a-In0.59H0.27N0.14 (mass density 2.014 g cm⁻³) was studied in ML-r2SCAN (remark: a learned potential made the glass), where its static dielectric constant ε_0 equals 20.
a-Ta0.96Si0.04O2.48 was studied in ML-r2SCAN (remark: a learned potential made the glass), where its static dielectric constant ε_0 equals 18.
amorphous P60Cu40 oxide was studied in ML-r2SCAN (remark: a learned potential made the glass), where its static dielectric constant ε_0 equals 7.0.
Within ML-r2SCAN, amorphous Ga40La14Se46 (remark: a learned potential made the glass) is found to have a static dielectric constant ε_0 of 17.
Within ML-r2SCAN, amorphous hafnium strontium oxynitride (Sr/(Hf+Sr) = 0.12, N/(N+O) = 0.58) (remark: a learned potential made the glass) is found to have a static dielectric constant ε_0 of 23.
Within ML-r2SCAN, a-Zn0.78In0.17Ge0.05O1.14 (remark: a learned potential made the glass) is found to have a static dielectric constant ε_0 of 13.
Within ML-r2SCAN, amorphous silicon aluminum oxynitride (Al/(Si+Al) = 0.46, N/(N+O) = 0.07) (remark: a learned potential made the glass) is found to have a static dielectric constant ε_0 of 5.9.
amorphous Zn71Sn24Ga5 oxide was studied in ML-r2SCAN (remark: a learned potential made the glass), where its static dielectric constant ε_0 equals 14.
Within ML-r2SCAN, a-Si0.45Ca0.28K0.27O1.31 (remark: a learned potential made the glass) is found to have a static dielectric constant ε_0 of 8.
Within ML-r2SCAN, a-Si0.45B0.44Zn0.11O1.67 (remark: a learned potential made the glass) is found to have a static dielectric constant ε_0 of 4.3.
Within ML-r2SCAN, amorphous Sb26Zr10Se64 (remark: a learned potential made the glass) is found to have a static dielectric constant ε_0 of 25.
amorphous silicon zirconium aluminum oxynitride (Zr/(Si+Zr+Al) = 0.26, Al/(Si+Zr+Al) = 0.06, N/(N+O) = 0.47) was studied in ML-r2SCAN (remark: a learned potential made the glass), where its static dielectric constant ε_0 equals 11.